These calculated values have been blurred a little, so none is exact

formula; case; method; transition level above valence band (+2/+1) [eV]
α-Al2O3; Y substituting for Al directly beside C substituting for Al; approximate HSE06; 1.21